Machine-learning estimates, not calculations

monoclinic hafnium oxide, pair made of lithium at the hafnium position and sulfur at the oxygen position by ML-estimated HSE06 (remark: shallow levels aren't counted) -> transition level below conduction band (+5/+3) 4.46 eV